cubic Al₂IrTi₃N [Fd-3m, cubic] / ML-DFT-r2SCAN / real relative permittivity (n² − k²) at 633 nm 0
triclinic Mo₃V₃AsP₂ [P-1, triclinic] / ML-DFT-r2SCAN / real relative permittivity (n² − k²) at 633 nm 0
monoclinic Zr₄Ti₂ZnNi₉B₂Pt₄ [P2₁/c, monoclinic] / ML-DFT-r2SCAN / real relative permittivity (n² − k²) at 633 nm 5
hexagonal InRhMn [P6₃/mmc, hexagonal] / ML-DFT-r2SCAN / real relative permittivity (n² − k²) at 633 nm -3
Ho6Sc12Sb2TeSe18 [P4mm] / ML-DFT-r2SCAN / real relative permittivity (n² − k²) at 633 nm 2
orthorhombic BaCo₂CrN [Imm2, orthorhombic] / ML-DFT-r2SCAN / real relative permittivity (n² − k²) at 633 nm 4
Y3PtPd3Sn2 [P-62m] / ML-DFT-r2SCAN / real relative permittivity (n² − k²) at 633 nm 2
cubic InGaRhBa [F-43m, cubic] / ML-DFT-r2SCAN / real relative permittivity (n² − k²) at 633 nm -6
cubic Al₇Fe₅Tm [Fm-3m, cubic] / ML-DFT-r2SCAN / real relative permittivity (n² − k²) at 633 nm 0
Ca3Au2Sn9 [Immm] / ML-DFT-r2SCAN / real relative permittivity (n² − k²) at 633 nm -10
orthorhombic SnIrLa₂ [Pmm2, orthorhombic] / ML-DFT-r2SCAN / real relative permittivity (n² − k²) at 633 nm 3
trigonal LaBN₂Si₂ [P-3m1, trigonal] / ML-DFT-r2SCAN / real relative permittivity (n² − k²) at 633 nm 5
hexagonal Al₃CuHf₃Sb₂ [P-62m, hexagonal] / ML-DFT-r2SCAN / real relative permittivity (n² − k²) at 633 nm 6
LaPd2BiNb [P3] / ML-DFT-r2SCAN / real relative permittivity (n² − k²) at 633 nm 4
tetragonal Ir₂Pd₉Ti [P4/mmm, tetragonal] / ML-DFT-r2SCAN / real relative permittivity (n² − k²) at 633 nm -17
rhombohedral Zn₄PtNi₃ [R3, rhombohedral] / ML-DFT-r2SCAN / real relative permittivity (n² − k²) at 633 nm -7
rhombohedral Au₄VBi₂Y [R-3m, rhombohedral] / ML-DFT-r2SCAN / real relative permittivity (n² − k²) at 633 nm -3
rhombohedral Au₆AgSc₈Mg [R-3m, rhombohedral] / ML-DFT-r2SCAN / real relative permittivity (n² − k²) at 633 nm -2
Ga3AgSn4 [Fd-3m] / ML-DFT-r2SCAN / real relative permittivity (n² − k²) at 633 nm -36
cubic Zn₁₂Pt₄Ca [Im-3, cubic] / ML-DFT-r2SCAN / real relative permittivity (n² − k²) at 633 nm -14
hexagonal Au₃Nb₄ [P6/mmm, hexagonal] / ML-DFT-r2SCAN / real relative permittivity (n² − k²) at 633 nm -4
La4CdZn3 [P4/mmm] / ML-DFT-r2SCAN / real relative permittivity (n² − k²) at 633 nm -5
orthorhombic Ga₃Au₂Y₂ [Amm2, orthorhombic] / ML-DFT-r2SCAN / real relative permittivity (n² − k²) at 633 nm -1
tetragonal Ni₉Mn₂Cr [I4mm, tetragonal] / ML-DFT-r2SCAN / real relative permittivity (n² − k²) at 633 nm -5